A fitted model's guesses for materials that may not exist (not simulated directly)

Task: estimate the ML-DFT (r2SCAN) result for LuSc15La32O72 in P3.
Answer: formation energy per atom -3.75 eV/atom

Q: What does ML-r²SCAN+rVV10 give for a-Sb₄S₈₄Se₁₂ (remark: a learned potential made the glass)?
A: The Young's modulus is 10.6 GPa.

Q: What does ML-RPBE give for a SmRhS₃(101) slab in Pnma?
A: The OH adsorption energy (RPBE) is 0.08 eV.

Task: estimate the ML-r²SCAN with HSE06 band edges result for V_{Cu} in SrCuCrS₃ in Cmcm (at the allowed chemical potentials that minimize its formation energy) (remark: further charges may be stable).
Answer: E_form (E_F at midgap) 0.09 eV

Task: estimate the ML-r²SCAN+rVV10 with HSE06 band edges result for N_{Se} in AlSiSe₃ in P3̄1m (remark: further charges may be stable).
Answer: E(0/1-) - E_VBM 0.71 eV

Q: What does ML-DFT (r2SCAN) give for CsTlZrTe₂Se in P2₁/c?
A: The G is 5.9 GPa.

Task: estimate the ML-DD-RSH-CAM result for Hᵢ in ordered Hf₀.₅Ti₀.₅O₂ in I4₁/a (remark: further charges may be stable).
Answer: E(1+/0) - E_VBM 4.12 eV

Q: What does ML-r²SCAN+rVV10 give for a-B₁₉S₅₇Te₂₄ (remark: a learned potential made the glass)?
A: The formation energy per atom (E_form) is -0.24 eV/atom.

Task: estimate the ML-r²SCAN+rVV10 result for a-Al₀.₄₁Ta₀.₃₄Si₀.₁₃Y₀.₁₂O₀.₇₆₂N₀.₇₆₂ (remark: a learned potential made the glass).
Answer: formation energy per atom (E_form) -2.24 eV/atom

Q: What does ML-RPBE give for a Cu₅Al₉TiS₂₀(023) slab in C2/m?
A: The OOH adsorption energy (RPBE) is 3.51 eV.

Task: estimate the ML-DFT (r2SCAN) result for TlGa7Al24N32 in Cm.
Answer: effective mass of electrons 0.33 m₀

Task: estimate the ML-DFT (r2SCAN) result for CaNbSbO6 in P-31c.
Answer: effective hole mass 6.0 m₀

Task: estimate the ML-DFT (r2SCAN) result for PtZnAl2 in Cmcm.
Answer: formation energy per atom -0.62 eV/atom

Task: estimate the ML-r²SCAN+rVV10 result for a-Ba₀.₄₄Si₀.₂₆B₀.₁₆Mg₀.₁₄O₁.₁₈₅N₀.₁₀₃ (remark: a learned potential made the glass).
Answer: Young's modulus 51.8 GPa

Q: What does ML-r²SCAN+rVV10 with HSE06 band edges give for the fcc Rh(100)/orthorhombic Ta₃N₅(001) interface (remark: this method failed a lab check)?
A: The E_c − E_F at the interface is 0.52 eV.

Task: estimate the ML-DFT (r2SCAN) result for the a-SiO₂/a-HfO₂ heterostructure with a ternary oxide interlayer of 75 cation% Tl and 25 cation% Be (remark: a learned potential made the glass; this method failed a lab check; the HfO2 is largely crystalline).
Answer: threshold-voltage change (ΔV_TH) -1.034 V

Q: What does ML-r²SCAN+rVV10 give for amorphous 74Ta₂O₅–18.3La₂O₃–7.7ZnO (mol%) (remark: a learned potential made the glass)?
A: The Young's modulus is 87 GPa.

Task: estimate the ML-DFT (r2SCAN) result for TiNbIr₄ in Cmcm.
Answer: formation energy per atom -0.74 eV/atom

Q: What does ML-RPBE give for the (130) surface of Ti2Pd2Pt in Cmcm?
A: The CO adsorption energy (RPBE) is -1.41 eV.

Q: What does ML-DFT (r2SCAN) give for Ag₂GeO₃ in Cm?
A: The Tr(κ_L)/3 of the isotopically pure material at room temperature (BTE, r2SCAN functional) is 1.48 W/m-K.

Task: estimate the ML-DFT (r2SCAN) result for Ti₂Ru₃In₃ in Immm.
Answer: formation energy per atom -0.36 eV/atom

Q: What does ML-r²SCAN with HSE06's shift give for a-Mg₁₉S₂₀As₆₁ (remark: a learned potential made the glass; this method failed a lab check)?
A: The estimated E_g (Tauc) is 1.59 eV.

Task: estimate the ML-r²SCAN+rVV10 with HSE06 band edges result for the δ-Ni₂Si(100)/hexagonal Na₃As(101̄0) interface, fit 2 (remark: this method failed a lab check).
Answer: E_c − E_F at the interface -0.08 eV

Q: What does ML-r²SCAN+rVV10 with HSE06 band edges give for the Ta(110)/1L SnSe junction (remark: this method failed a lab check)?
A: The E_c − E_F at the interface is 0.81 eV.